Task: estimate the ML-r2SCAN+rVV10 result for Cd3ZnTe4 (P-43m).
Answer: cohesive energy with spin-orbit coupling 2.32 eV/atom